Surrogate-model predictions

We ran ML-r2SCAN+rVV10 on Ta2O5(100) on Ca3BN3(110) and found that its work of separation is 1.56 J/m². We ran ML-r2SCAN+rVV10 on rhombohedral CuAlO2(01-12) on LiZnN(110) and found that its work of separation is 0.91 J/m². We ran ML-r2SCAN+rVV10 on DyH2(111) on BaSnF6(11-20) (remark: this method failed a lab check: work of separation) and found that its work of separation is 1.86 J/m². We ran ML-r2SCAN+rVV10 on LaRh2(111) on Yb(100) and found that its work of separation is 2.06 J/m². When a film of AgMg(110) on TaC(110) is calculated with ML-r2SCAN+rVV10 (remark: this method has passed no lab check, and failed one on pairs that react), the work of separation is 2.82 J/m². When Al(111) on Ni2Si(210) (Co2Si structure) is calculated with ML-r2SCAN+rVV10 (remark: this method has passed no lab check, and failed one on pairs that react), the work of separation is 2.98 J/m². When AuSn(10-11) on CaSe(100) is calculated with ML-r2SCAN+rVV10 (remark: this method failed a lab check: work of separation), the work of separation is 0.73 J/m². We ran ML-r2SCAN+rVV10 on TaSb2(001) on RbH(110) (remark: this method failed a lab check: work of separation) and found that its work of separation is 0.92 J/m². When Pnnm CaBr2(010) on P4/nmm BaHI(001) is calculated with ML-r2SCAN+rVV10, the work of separation is 0.16 J/m². When TaRu(111) on TbHg(100) is calculated with ML-r2SCAN+rVV10, the work of separation is 3.78 J/m². When RbYS2(10-14) on RbNdS2(10-14) is calculated with ML-r2SCAN+rVV10, the work of separation is 0.97 J/m². We ran ML-r2SCAN+rVV10 on Ia-3 AgSbF6(100) on Fm-3m KCl(100) and found that its work of separation is 0.5 J/m². When Fm-3m SrSe(100) on Pnnm PtO2(110) is calculated with ML-r2SCAN+rVV10, the work of separation is 1.22 J/m². We ran ML-r2SCAN+rVV10 on WSi2(001) on FePd(001) and found that its work of separation is 4.43 J/m². We ran ML-r2SCAN+rVV10 on Pm-3m ErMg(110) on Pca21 ZrO2(100) (remark: this method failed a lab check: work of separation) and found that its work of separation is 2.13 J/m². We ran ML-r2SCAN+rVV10 on ZrRu(100) on Nb2Se(001) and found that its work of separation is 2.82 J/m². When a film of Ca(111) on Hf-terminated SrHfO3(010) is calculated with ML-r2SCAN+rVV10 (remark: this method failed a lab check: a work of adhesion's change between two substrates), the work of separation is 1.3 J/m². We ran ML-r2SCAN+rVV10 on BiI3(0001) on CaCrO4(100) and found that its work of separation is 0.25 J/m². We ran ML-r2SCAN+rVV10 on Sr3SnO(110) on Ir3Ge7(110) and found that its work of separation is 1.68 J/m². When Mo(100) on Cu2GeTe3(010) is calculated with ML-r2SCAN+rVV10, the work of separation is 2.75 J/m². We ran ML-r2SCAN+rVV10 on a film of Al(111) on AlPO4(10−12) (remark: this method failed a lab check: a work of adhesion's change between two substrates) and found that its work of separation is 0.8 J/m². When a film of TiAl(101) on B-terminated ScB2(11−21) is calculated with ML-r2SCAN+rVV10 (remark: this method has passed no lab check, and failed one on pairs that react), the work of separation is 4.28 J/m². We ran ML-r2SCAN+rVV10 on trigonal GeO2(10-11) on Al2TiO5(010) and found that its work of separation is 1.39 J/m². When a film of Sr(111) on Si-terminated CoSi(111) is calculated with ML-r2SCAN+rVV10 (remark: this method has passed no lab check, and failed one on pairs that react), the work of separation is 2.49 J/m².